At the ML-r2SCAN level, F3Au2Al in Ibam shows a DFT+SOC formation energy of -2.1 eV/atom.